To the reader: each result here is what a machine-learned model estimates the named functional would give, not a calculation or measurement. Some random noise has been added.

[ML-r2SCAN] The relaxed separation work (lower of the values for leaving the impurity on the film or on the substrate) for the interface between Ag(001) and Ti2N(101) (anti-rutile structure) containing 4.1e14 atoms/cm² of H (remark: not checked against measurements) is 1.6 J/m2.
In this work, the work of adhesion (energy per area to part the interface into relaxed surfaces, leaving the impurity where the energy is lower) for SrO(001) (rock salt structure) covered first with 13.6 atoms of O per square nanometre and then with Cu3Au(111) (remark: not checked against measurements) at the ML-r2SCAN level is 0.8 J/m².
In ML-r2SCAN+rVV10, the relaxed work of separation associated with the Re(0001)/ζ-Fe2N-type Mo2C(111) stack with 8.2e14 Cl atoms per square centimetre between the layers (remark: this method has passed no lab check, and failed one on pairs that react) is 0.72 J/m2.
Note on the Sn(100)/Nb2O5(111) (B-type pentoxide structure) boundary decorated with an amount of H equivalent to 0.20 ML (remark: not checked against measurements): impurity-modified work of separation with ML-r2SCAN is 0.1 J/m².
For the work of separation of an overlayer of Sn(100) on rock salt-type VC(110) with H at 7.6 atoms per nm² at the buried interface (remark: this method has passed no lab check, and failed one on pairs that react), ML-r2SCAN+rVV10 yields 1.1 J/m².
Going by ML-r2SCAN+rVV10, the separation energy per unit area (after relaxation, impurity kept on the side that minimizes the energy) for Ba(110) on Co2Si-type Ni2Si(210) with O at an areal density of 10.5 nm^-2 where the two meet (remark: this method has passed no lab check, and failed one on pairs that react) should be 0.9 J/m2.
